compound, space group, theory, electronic contribution to the polarizability [Å³ per formula unit]
monoclinic Te₃As₂P₂Se₃, "C2/m, monoclinic", ML-r²SCAN and r²SCAN+rVV10, 55.2
tetragonal RbTiSn₃W₃F₂₂, "P4/nmm, tetragonal", ML-r²SCAN+U and HSE06, 39.5